crystal  space group  system  method  direction-averaged surface stress (tensile positive) [N/m]
orthorhombic Mg<sub>2</sub>PdIn  Cmcm  (010) surface plane  ML-r²SCAN  0.77